Machine-learning estimates, not calculations

Crystal	Functional	Remark	Work per unit area to separate the interface into two free surfaces [J/m²]
tetragonal MoO₂(001)/tetragonal MnF₂(100)	ML-predicted r2SCAN+rVV10	this method failed a lab check: work of separation	1.38